Surrogate-model predictions

3C-SiC, nearest-neighbor pair of a P_Si substitution and substitutional N on the Si sublattice
functional: ML-predicted HSE06
binding energy (positive if they attract) (between neutral defects): 0.57 eV

monoclinic HfO2, Fe_Hf-Nb_Hf pair
functional: ML-estimated HSE06
binding energy (positive if they attract) (Fe_Hf(0) + Nb_Hf(+1) → Fe_Hf–Nb_Hf(+1)): 0.09 eV